# Surrogate-model predictions for possibly hypothetical materials

the (01-18) Ta₄Al₃N surface [R-3m] was studied in an ML model of the study of adsorption in HSE06 (starting from r2SCAN's structures), where its HSE06 adsorption energy of CO equals -2.5 eV.
Within an ML model of the study of a defect (r2SCAN+rVV10, against HSE06's band edges), a Na interstitial in Cs₂SeS [P2₁/c] (remark: further charges may be stable) is found to have a defect formation enthalpy at mid-gap EF under the growth conditions most favourable to the defect of 0.8 eV.